Estimates, from a fitted model

Columns: ML-estimated energy gap [eV]; ML-estimated thermal conductivity [W/(cm K)]; ML-estimated static dielectric constant ε(0)
Tl2SiSe3, 1.74, 0.0045, 19.2
RbIO$_2$Cl$_2$, 3.60, 0.0052, 7.7
Cd$_2$SnGeSb$_4$, 0.16, 0.026, 17.5
MgGa$_{1.9}$Rb$_{0.1}$S$_4$ [No. 15], 3.48, 0.023, 9.0
Fe$_2$Te$_{0.12}$O$_{2.88}$, 1.89, 0.058, 22.3
RbLuGeSe$_4$, 2.19, 0.009, 10.8
Zn$_3$S$_2$O, 3.02, 0.068, 8.9
Cs$_2$Zn$_6$S$_7$, 3.66, 0.016, 8.9
Br$_4$CrN$_3$O$_7$Sr$_3$, 2.66, 0.011, 6.9
La$_2$Ni$_{0.99}$Cu$_{0.01}$PtO$_6$, 1.73, 0.032, 17.5
Cs$_{0.92}$Al$_{1.9}$Cr$_{0.1}$O$_4$, 3.76, 0.032, 7.8
S0.96O0.04, 2.67, 0.018, 5.5
Na$_{1.9}$K$_{0.1}$S$_3$, 2.38, 0.013, 8.2
KGe0.9Mn0.1BiS4, 1.80, 0.0075, 18.0
SrTi$_{0.05}$Ru$_{0.95}$F$_6$, 2.37, 0.013, 8.6
Al2Ge2Te5, 1.13, 0.011, 21.3